Pt$_2$Cu$_2$ZnLa$_{12}$ (Amm2) by ML-r²SCAN → plasma frequency ω$_p$ 1.98 eV